Estimated by a model fitted to DFT

I-4 ZnIn2Se4(001) on Fm-3m AgCl(100) was studied in ML-estimated r2SCAN+rVV10, where its work of interfacial separation equals 1 J/m2.

the cubic ScB<sub>12</sub>(110)/cubic LaZn(110) interface was studied in ML-estimated r2SCAN+rVV10, where its work of interfacial separation equals 3.6 J/m2.

Im-3m W(110) on P6/mmm SrAg5(0001) was studied in ML-estimated r2SCAN+rVV10, where its work of interfacial separation equals 2.9 J/m2.

P63/mmc SrCuAs(10-10) on I-42d MgSiAs2(001) was studied in ML-estimated r2SCAN+rVV10, where its work of interfacial separation equals 1.4 J/m2.

the cubic Nb<sub>3</sub>Sn(100)/monoclinic TaSb<sub>2</sub>(001) interface was studied in ML-estimated r2SCAN+rVV10, where its work of interfacial separation equals 3.4 J/m2.

Within ML-estimated r2SCAN+rVV10, the cubic MgAl<sub>2</sub>O<sub>4</sub>(100)/cubic CsF(100) interface is found to have a work of interfacial separation of 1.3 J/m2.

the tetragonal Ta<sub>2</sub>B(101)/tetragonal Nb<sub>5</sub>Te<sub>4</sub>(110) interface was studied in ML-estimated r2SCAN+rVV10, where its work of interfacial separation equals 2.2 J/m2.

Within ML-estimated r2SCAN+rVV10, the cubic ScPt<sub>3</sub>(100)/orthorhombic BaH<sub>2</sub>(100) interface (remark: this method failed a lab check: work of separation) is found to have a work of interfacial separation of 2.3 J/m2.

the fcc Pd(111)/1T'-MoTe<sub>2</sub>(001) interface was studied in ML-estimated r2SCAN+rVV10, where its work of interfacial separation equals 1.7 J/m2.

the cubic Laves phase PrPt<sub>2</sub>(111)/cubic TaIr<sub>3</sub>(111) interface was studied in ML-estimated r2SCAN+rVV10, where its work of interfacial separation equals 4.1 J/m2.

I4/mcm Zr2Ni(211) on P-3m1 La2O2S(0001) was studied in ML-estimated r2SCAN+rVV10 (remark: this method failed a lab check: work of separation), where its work of interfacial separation equals 1.8 J/m2.

Within ML-estimated r2SCAN+rVV10, the hexagonal ScB<sub>2</sub>(10-11)/cubic RbCl(100) interface (remark: this method failed a lab check: work of separation) is found to have a work of interfacial separation of 0.6 J/m2.

Within ML-estimated r2SCAN+rVV10, Cmcm ZrSi(001) on Cmcm ZrSi2(001) is found to have a work of interfacial separation of 2.6 J/m2.

Within ML-estimated r2SCAN+rVV10, the γ-Sr<sub>2</sub>GeSe<sub>4</sub>(010)/pyrochlore Gd<sub>2</sub>Sn<sub>2</sub>O<sub>7</sub>(110) interface is found to have a work of interfacial separation of 0.8 J/m2.

the orthorhombic AuSn<sub>4</sub>(001)/rhombohedral Bi(01-12) interface was studied in ML-estimated r2SCAN+rVV10, where its work of interfacial separation equals 0.7 J/m2.

the hexagonal Mg(0001)/cubic Pd<sub>3</sub>Sn(110) interface was studied in ML-estimated r2SCAN+rVV10, where its work of interfacial separation equals 3.1 J/m2.

Within ML-estimated r2SCAN+rVV10, the fcc Cu(111)/rock-salt HgPo(110) interface is found to have a work of interfacial separation of 1.9 J/m2.

the rhombohedral Ni<sub>3</sub>Se<sub>2</sub>(10-11)/cubic SrF<sub>2</sub>(111) interface was studied in ML-estimated r2SCAN+rVV10 (remark: this method failed a lab check: work of separation), where its work of interfacial separation equals 0.3 J/m2.

Within ML-estimated r2SCAN+rVV10, the hexagonal YCu<sub>5</sub>(0001)/fcc Ag(111) interface is found to have a work of interfacial separation of 2.8 J/m2.

the cubic TmAu(110)/wolframite InNbO<sub>4</sub>(010) interface was studied in ML-estimated r2SCAN+rVV10 (remark: this method failed a lab check: work of separation), where its work of interfacial separation equals 2.4 J/m2.

the rhombohedral RbDyO<sub>2</sub>(10-11)/chalcopyrite MgGeP<sub>2</sub>(110) interface was studied in ML-estimated r2SCAN+rVV10, where its work of interfacial separation equals 0.8 J/m2.

the rhombohedral CuInO<sub>2</sub>(01-12)/zircon-type HfSiO<sub>4</sub>(100) interface was studied in ML-estimated r2SCAN+rVV10, where its work of interfacial separation equals 1.4 J/m2.

Within ML-estimated r2SCAN+rVV10, Sr(001) deposited on HfO<sub>2</sub>(110) (polar orthorhombic hafnia type) (remark: this method failed a lab check: a work of adhesion's change between two substrates) is found to have a work of separation (WoS) of 1.1 J/m2.

the hexagonal GaN(10-10)/rhombohedral B<sub>6</sub>As(0001) interface was studied in ML-estimated r2SCAN+rVV10, where its work of interfacial separation equals 3.7 J/m2.

Cmcm BaPd(111) on R-3m NaRhO2(0001) was studied in ML-estimated r2SCAN+rVV10 (remark: this method failed a lab check: work of separation), where its work of interfacial separation equals 0.9 J/m2.

the hexagonal MoC(10-10)/bcc Na(110) interface was studied in ML-estimated r2SCAN+rVV10, where its work of interfacial separation equals 1.8 J/m2.

Within ML-estimated r2SCAN+rVV10, Cs2PtCl6(100) (Fm-3m) deposited on K2S3(010) (Cmc2_1) is found to have a work of interfacial separation of 0.4 J/m2.

Within ML-estimated r2SCAN+rVV10, the orthorhombic SrRuO<sub>3</sub>(100)/L10 MnPt(110) interface is found to have a work of interfacial separation of 2.5 J/m2.

the bcc Li(100)/tetragonal Ta<sub>2</sub>Se(001) interface was studied in ML-estimated r2SCAN+rVV10, where its work of interfacial separation equals 1 J/m2.

Pm-3m FeNi3(100) on Fm-3m Rb2SnCl6(100) was studied in ML-estimated r2SCAN+rVV10 (remark: this method failed a lab check: work of separation), where its work of interfacial separation equals 0.4 J/m2.

the pyrite-type PdSb<sub>2</sub>(111)/cubic Cu<sub>3</sub>Au(111) interface was studied in ML-estimated r2SCAN+rVV10, where its work of interfacial separation equals 2.3 J/m2.

Within ML-estimated r2SCAN+rVV10, the defect chalcopyrite ZnIn<sub>2</sub>Se<sub>4</sub>(001)/sulvanite-type Cu<sub>3</sub>TaTe<sub>4</sub>(100) interface is found to have a work of interfacial separation of 1.1 J/m2.